Estimates from a network trained on simulations for real and hypothetical materials (not first-principles results).

formula; symmetry; case; method; remark; result
CsFrGeO2S; C2/m; -; ML-r2SCAN + spin-orbit coupling; -; spin splitting of the conduction band 0 meV
ScAg4Ni2; Cmmm; -; ML-r2SCAN; -; speed of sound (transverse waves) 2.0 km s⁻¹
In₆OF₁₁; Cm; -; ML-r2SCAN+U shifted to the HSE06 gap; -; double refraction for 589 nm light 0.16
Al₂Mg₃Ge₄TeSe₁₃; P1; -; ML-r2SCAN+rVV10; -; formation energy with SOC -0.7 eV per atom
amorphous Si58Zn25Ta17 oxynitride with 32% N; -; -; ML-r2SCAN with HSE06's shift; "a learned potential made the glass; this method failed a lab check"; n at 633 nm 1.88
MgSnTe; Cm; -; ML-r2SCAN+rVV10; -; cohesion energy 3.1 eV per atom
AlScSe₃; Ama2; -; ML-HSE06; -; estimated minimum direct energy gap 2.3 eV
I4/mmm MoSi2(001) on Pnna GeAsSe(001), fit 2; -; -; ML-r2SCAN+rVV10 with HSE06 band edges; this method failed a lab check; ΦBp 1.4 eV
La₂GeS₅; Pbam; -; ML-r2SCAN; -; light transmittance τv of a 10 nm layer 56 %
Ag6AsNbS8; P-4m2; at 300 K; ML-r2SCAN+rVV10; -; percentage contribution of four-phonon processes to the scattering of heat-carrying phonons 39
Na₃ScMo₂O₁₄P₂; P1̄; -; ML-r2SCAN; -; position of the strongest infrared absorption band 904 cm^-1
Au2AgO; Fm-3m; -; ML-r2SCAN; -; elastic stiffness constant C44 19 GPa
NiTiBC; P4/nmm; -; ML-r2SCAN; -; reflectance at a wavelength of 633 nm 51 %
PdCrAg₆O₈; I4₁/amd; at 300 kelvin; ML-r2SCAN; -; anharmonic phonon line width in % of frequency (heat-capacity-weighted average) 5.1
ZnBe₂; I4/mmm; -; ML-r2SCAN; -; vibrational free energy F_vib at T = 1000 K -207 meV/atom
LiNaSi₂Se₆; R3; -; ML-r2SCAN; -; cell volume per atom 26 Å³ per atom